Machine-learning estimates, not calculations

Formula	Method	Remark	W_sep [J/m²]
hexagonal AlB₂(0001) covered by cubic ScAl₃(100)	estimated r²SCAN+rVV10	-	2.98
Cmcm BaPd(010) on F-43m AgI(100)	estimated r²SCAN+rVV10	this method failed a lab check: work of separation	1.29
cubic GaSb(100) covered by tetragonal WSi₂(001)	estimated r²SCAN+rVV10	this method failed a lab check: work of separation	1.76
rhombohedral BiFeO₃(11-20) covered by orthorhombic Pd₃B(001)	estimated r²SCAN+rVV10	this method failed a lab check: work of separation	2.04
cubic TlBr(110) covered by rhombohedral KYS₂(10-14)	estimated r²SCAN+rVV10	-	0.5
I41md TaAs(103) on Cmcm DyCl3(010)	estimated r²SCAN+rVV10	this method failed a lab check: work of separation	0.22
tetragonal SrS₂(001) covered by cubic DyH₂(110)	estimated r²SCAN+rVV10	this method failed a lab check: work of separation	1.68
orthorhombic GeS(001) covered by orthorhombic HfSi(210)	estimated r²SCAN+rVV10	this method failed a lab check: work of separation	0.94
orthorhombic Sr₂Sn(001) covered by orthorhombic CaZrO₃(100)	estimated r²SCAN+rVV10	-	1.15
cubic Ge(110) covered by cubic Fe₃O₄(111)	estimated r²SCAN+rVV10	this method failed a lab check: work of separation	1.31
tetragonal Sr₂TiO₄(001) covered by fcc Rh(100)	estimated r²SCAN+rVV10	this method failed a lab check: work of separation	1.37
cubic NdB₆(111) covered by hexagonal Cr₂AlC(0001)	estimated r²SCAN+rVV10	-	3.91
cubic MgAl₂O₄(100) covered by defect chalcopyrite ZnIn₂Se₄(100)	estimated r²SCAN+rVV10	-	1.12
trigonal CaCd₂Sb₂(0001) covered by half-Heusler VFeSb(110)	estimated r²SCAN+rVV10	-	1.56
cubic FeSi(100) covered by B₂₇-TiB(001)	estimated r²SCAN+rVV10	this method failed a lab check: work of separation	4.4
orthorhombic ZrPtGe(001) covered by hexagonal NiAs(10-11)	estimated r²SCAN+rVV10	-	2.71
R-3m HgIn(01-12) on F-43m GaP(100)	estimated r²SCAN+rVV10	this method failed a lab check: work of separation	1.34
P-421c Pd4Se(001) on P21/m ZrTe3(001)	estimated r²SCAN+rVV10	-	1.67
MAX-phase V₂GaC(0001) covered by hcp Os(0001)	estimated r²SCAN+rVV10	-	6.39
marcasite-type NiSb₂(010) covered by hexagonal Hf₅Ge₃(0001)	estimated r²SCAN+rVV10	-	2.61
Au(001)/Mo-terminated Mo₃Si(001) interface	estimated r²SCAN+rVV10	this method has passed no lab check, and failed one on pairs that react	3.23
CsCl-type PrCd(111) covered by tetragonal WSi₂(110)	estimated r²SCAN+rVV10	-	2.59
Fe(110)/BaO-terminated BaZrO₃(001) interface	estimated r²SCAN+rVV10	this method failed a lab check: a work of adhesion's change between two substrates	1.16
Pd(111) on V2C(111) (ζ-Fe2N structure)	estimated r²SCAN+rVV10	this method has passed no lab check, and failed one on pairs that react	4.1
Re(0001) on HfO2(001) (tetragonal zirconia structure)	estimated r²SCAN+rVV10	this method failed a lab check: a work of adhesion's change between two substrates	1.8
tetragonal AuI(001) covered by trigonal SrMg₂N₂(0001)	estimated r²SCAN+rVV10	-	0.34
cubic BaMoO₃(100) covered by hexagonal VB₂(10-12)	estimated r²SCAN+rVV10	-	3.69
orthorhombic Ag₂SiO₃(010) covered by orthorhombic W₂C(010)	estimated r²SCAN+rVV10	this method failed a lab check: work of separation	3.35
tetragonal Hf₃Si₂(100) covered by hcp Lu(10-10)	estimated r²SCAN+rVV10	-	3.09
V(110) on Sr-ended SrVO3(001) (cubic perovskite structure)	estimated r²SCAN+rVV10	this method has passed no lab check, and failed one on pairs that react	1.68
Ti(0001) on ZrC(001) (rock salt structure)	estimated r²SCAN+rVV10	this method has passed no lab check, and failed one on pairs that react	3.53
Im-3m Mo(111) on R-3 ZnGeO3(0001)	estimated r²SCAN+rVV10	this method failed a lab check: work of separation	2.02